Task: estimate the ML-DFT-r2SCAN result for B and Si on each other's sites in LaSi2B2C (space group I4/mmm) (charge: 0).
Answer: E_f (close antisite pair) 1.49 eV